Learned estimates of DFT results:

ML-r²SCAN+rVV10 run on TlGeCl3 in Pmmn (remark: without LO-TO splitting) finished: highest Γ-point phonon frequency = 289 cm⁻¹
ML-DFT (r2SCAN) run on ZnAgCa2 in P-3m1, No. 164 (remark: without LO-TO splitting) finished: highest Γ-point phonon frequency = 188 cm⁻¹
ML-DFT (r2SCAN) run on AuVP in Pnma, No. 62 (remark: without LO-TO splitting) finished: highest Γ-point phonon frequency = 389 cm⁻¹
ML-DFT (r2SCAN) run on Sc3O7P in P2_1/c, No. 14 (remark: without LO-TO splitting) finished: highest Γ-point phonon frequency = 1113 cm⁻¹
ML-r²SCAN+rVV10 run on Zn3Te2Se in Cc (remark: without LO-TO splitting) finished: highest Γ-point phonon frequency = 213 cm⁻¹
ML-r²SCAN+U run on Mo2CaO4 in Cmcm, No. 63 (remark: without LO-TO splitting) finished: highest Γ-point phonon frequency = 657 cm⁻¹
ML-DFT (r2SCAN) run on EuGeB2O6 in R-3, No. 148 (remark: without LO-TO splitting) finished: highest Γ-point phonon frequency = 1265 cm⁻¹
ML-HSEsol run on Au4AgF5 in C222_1, No. 20 (remark: without LO-TO splitting) finished: highest Γ-point phonon frequency = 519 cm⁻¹
ML-r²SCAN+rVV10 run on Ba7In4PtSe12 in I4/mmm (remark: without LO-TO splitting) finished: highest Γ-point phonon frequency = 227 cm⁻¹
ML-DFT (r2SCAN) run on Ba2MnTiO6 in R-3m (remark: without LO-TO splitting) finished: highest Γ-point phonon frequency = 746 cm⁻¹
ML-r²SCAN+rVV10 run on GeRe2Te4 in Fd-3m, No. 227 (remark: without LO-TO splitting) finished: highest Γ-point phonon frequency = 230 cm⁻¹
ML-DFT (r2SCAN) run on Ta7LuO19 in P-6c2, No. 188 (remark: without LO-TO splitting) finished: highest Γ-point phonon frequency = 970 cm⁻¹